A fitted model's guesses for materials that may not exist (not simulated directly).

| Compound | Space group | Case | Theory | Result |
|---|---|---|---|---|
| Rb2NiCo2S4 | Fmmm | - | ML-r2SCAN shifted to the HSE06 gap | index of refraction at 589 nm 2.7 |
| CoTaTe5 (cobalt tantalum telluride) | Cmcm, #63 | - | ML-r2SCAN+rVV10 | ε2 at 1.25 eV excluding the intraband (Drude) term 16 |
| Al15Ba6Cu5Ge17Sr9 | P-6m2, #187 | - | ML-DFT (r2SCAN) | DOS at the Fermi level 0.27 per eV per atom |
| Sr3MnTa2O9 | C2/c | - | ML-r2SCAN+U | Debye temp. (from avg. phonon frequency) 584 K |
| Na2AlTaO5 | Cc | - | ML-DFT (r2SCAN) | mean polar LO phonon energy 68 meV |
| TaSi | Immm | - | ML-DFT (r2SCAN) | maximum plasma frequency 2.4 eV |
| Mg2Si(Cr2O7)2 | C2/c | - | ML-r2SCAN+U and HSE06 | wavenumber ν̃ of the most intense IR line 791 1/cm |
| Cs3LiO8Te2 | P-3m1, #164 | - | ML-hybrid DFT (HSE06) | estimated band-gap energy (incl. SOC) 4.8 eV |
| Cu4Ir2RhSi3Sr | C2/m, #12 | - | ML-DFT (r2SCAN) | stiffness matrix element C44 78 GPa |
| Hg3CuO6 (mercury copper oxide) | P2/m, #10 | - | ML-hybrid DFT (HSE06) | real part of the refractive index 2.5 |
| Tl2HfO3 (thallium hafnium oxide) | P-3, #147 | neutral oxygen monovacancy (VO), O-rich | ML-r2SCAN+U | net moment change 0.0 μ_B |
| intermetallic Y2ZnAg9 | P4/mmm, #123 | - | ML-DFT (r2SCAN) | ε2 at 0.5 eV excluding the intraband (Drude) term 84 |